Predictions of a model fitted to DFT for real and hypothetical materials:

Calculations on amorphous silicon hafnium oxide (Hf/(Si+Hf) = 0.42) with ML-r2SCAN+rVV10 (remark: a learned potential made the glass) yield a Young's modulus of elasticity of 82 GPa.
Calculations on amorphous Ni75Zn12Ti13 with ML-r2SCAN (remark: a learned potential made the glass; the modulus is about 15% above a fully relaxed glass's) yield a Young's modulus of elasticity of 122 GPa.
Calculations on amorphous Fe–W–B (64 at.% Fe, 12 at.% W and 24 at.% B) with ML-r2SCAN (remark: a learned potential made the glass; the modulus is about 15% above a fully relaxed glass's) yield a Young's modulus of elasticity of 194 GPa.
With ML-r2SCAN+rVV10, we obtain for amorphous LiZnOx (Li:Zn = 56:44) (remark: a learned potential made the glass) a Young's modulus of elasticity of 78 GPa.
Calculations on amorphous N86K14 with ML-r2SCAN (remark: a learned potential made the glass; the modulus is about 15% above a fully relaxed glass's) yield a Young's modulus of elasticity of 30 GPa.
Calculations on amorphous P35Sn33Se32 with ML-r2SCAN+rVV10 (remark: a learned potential made the glass) yield a Young's modulus of elasticity of 31 GPa.
With ML-r2SCAN+rVV10, we obtain for amorphous AlZrSiGeOx (Al:Zr:Si:Ge = 53:22:17:8) (remark: a learned potential made the glass) a Young's modulus of elasticity of 122 GPa.
With ML-r2SCAN+rVV10, we obtain for amorphous Al-Si-O-N (cation ratio Al:Si = 67:33, N/(N+O) = 0.81) (remark: a learned potential made the glass) a Young's modulus of elasticity of 229 GPa.
With ML-r2SCAN+rVV10, we obtain for amorphous NbScSiOx (Nb:Sc:Si = 54:32:14) (remark: a learned potential made the glass) a Young's modulus of elasticity of 87 GPa.
Calculations on amorphous Zr–S (4 at.% Zr and 96 at.% S) with ML-r2SCAN+rVV10 (remark: a learned potential made the glass) yield a Young's modulus of elasticity of 11 GPa.
With ML-r2SCAN, we obtain for amorphous Mn–Fe–Ti (46 at.% Mn, 28 at.% Fe and 26 at.% Ti) (remark: a learned potential made the glass; the modulus is about 15% above a fully relaxed glass's) a Young's modulus of elasticity of 108 GPa.
With ML-r2SCAN+rVV10, we obtain for amorphous TeWNbOx (Te:W:Nb = 78:14:8) (remark: a learned potential made the glass) a Young's modulus of elasticity of 49 GPa.
Calculations on amorphous In6Ga7Te87 with ML-r2SCAN+rVV10 (remark: a learned potential made the glass) yield a Young's modulus of elasticity of 21 GPa.
With ML-r2SCAN+rVV10, we obtain for amorphous SiTiBOx (Si:Ti:B = 66:19:15) (remark: a learned potential made the glass) a Young's modulus of elasticity of 56 GPa.
With ML-r2SCAN, we obtain for amorphous Ta31Co40Zr14Nb15 (remark: a learned potential made the glass; the modulus is about 15% above a fully relaxed glass's) a Young's modulus of elasticity of 124 GPa.
Calculations on amorphous Sn61Zn24Cr15 oxide with ML-r2SCAN+rVV10 (remark: a learned potential made the glass) yield a Young's modulus of elasticity of 116 GPa.
With ML-r2SCAN+rVV10, we obtain for amorphous Ti54Si28B18 oxide (remark: a learned potential made the glass) a Young's modulus of elasticity of 75 GPa.
Calculations on amorphous Hf68Mo21Zn11 oxide with ML-r2SCAN+rVV10 (remark: a learned potential made the glass) yield a Young's modulus of elasticity of 115 GPa.
With ML-r2SCAN+rVV10, we obtain for amorphous ZrPNbSiOx (Zr:P:Nb:Si = 56:23:12:9) (remark: a learned potential made the glass) a Young's modulus of elasticity of 91 GPa.
With ML-r2SCAN+rVV10, we obtain for amorphous ZnInAlOx (Zn:In:Al = 67:21:12) (remark: a learned potential made the glass) a Young's modulus of elasticity of 98 GPa.
With ML-r2SCAN+rVV10, we obtain for amorphous BaYOx (Ba:Y = 69:31) (remark: a learned potential made the glass) a Young's modulus of elasticity of 47 GPa.
With ML-r2SCAN, we obtain for amorphous Co–Zr–Cu (79 at.% Co, 13 at.% Zr and 8 at.% Cu) (remark: a learned potential made the glass; the modulus is about 15% above a fully relaxed glass's) a Young's modulus of elasticity of 138 GPa.
Calculations on amorphous Hf-Zr-O-N (cation ratio Hf:Zr = 84:16, N/(N+O) = 0.28) with ML-r2SCAN+rVV10 (remark: a learned potential made the glass) yield a Young's modulus of elasticity of 160 GPa.
With ML-r2SCAN+rVV10, we obtain for amorphous zirconium titanium oxide (Ti/(Zr+Ti) = 0.32) (remark: a learned potential made the glass) a Young's modulus of elasticity of 136 GPa.
With ML-r2SCAN, we obtain for amorphous Ni44B22Ta34 (remark: a learned potential made the glass; the modulus is about 15% above a fully relaxed glass's) a Young's modulus of elasticity of 184 GPa.
With ML-r2SCAN+rVV10, we obtain for amorphous Ti–Sb–S (20 at.% Ti, 58 at.% Sb and 22 at.% S) (remark: a learned potential made the glass) a Young's modulus of elasticity of 39 GPa.
Calculations on amorphous Nb65Se35 oxide with ML-r2SCAN+rVV10 (remark: a learned potential made the glass) yield a Young's modulus of elasticity of 56 GPa.
With ML-r2SCAN+rVV10, we obtain for amorphous HfTiLuOx (Hf:Ti:Lu = 85:9:6) (remark: a learned potential made the glass) a Young's modulus of elasticity of 146 GPa.
Calculations on amorphous Ge–Sb–Te–Se (13 at.% Ge, 16 at.% Sb, 48 at.% Te and 23 at.% Se) with ML-r2SCAN+rVV10 (remark: a learned potential made the glass) yield a Young's modulus of elasticity of 19 GPa.
With ML-r2SCAN, we obtain for amorphous Co–Ge (86 at.% Co and 14 at.% Ge) (remark: a learned potential made the glass; the modulus is about 15% above a fully relaxed glass's) a Young's modulus of elasticity of 145 GPa.
Calculations on amorphous GaSb (atomic ratio Ga:Sb = 30:70) with ML-r2SCAN+rVV10 (remark: a learned potential made the glass) yield a Young's modulus of elasticity of 43 GPa.
With ML-r2SCAN+rVV10, we obtain for amorphous In–Zr–Te (38 at.% In, 16 at.% Zr and 46 at.% Te) (remark: a learned potential made the glass) a Young's modulus of elasticity of 34 GPa.